Machine-learning estimates, not calculations

beta-Ga2O3 [C2/m], F on O's site next to interstitial K
functional: ML-predicted HSE
binding energy of the complex (neutral pair from neutral constituents, positive if bound): -0.36 eV

4H-SiC, Sc_{Si}–H_{i} complex
functional: surrogate HSE
binding energy of the complex (EF at midgap, positive if bound): 1.69 eV

polar orthorhombic HfO2 [Pca21, #29], Al_{Hf}–Mo_{Hf} complex
functional: estimated HSE
binding energy of the complex ((Al_{Hf}-Mo_{Hf}) (q = 0) from Al_{Hf} (q = -1) + Mo_{Hf} (q = +1), positive if bound): 0.39 eV

wurtzite GaN [P63mc, #186], Al_{Ga}–Hf_{Ga} complex
functional: estimated HSE
binding energy of the complex (neutral pair from neutral constituents, positive if bound): 0.02 eV

diamond cubic Si [Fd-3m], Se on Si's site next to interstitial H
functional: surrogate HSE
binding energy of the complex (EF at midgap, positive if bound): 1.44 eV

cubic diamond (C), V_{C}–F_{i} complex
functional: ML-predicted HSE
binding energy of the complex ((V_{C}-F_{i}) (q = -1) from V_{C} (q = 0) + F_{i} (q = -1), positive if bound): 4.2 eV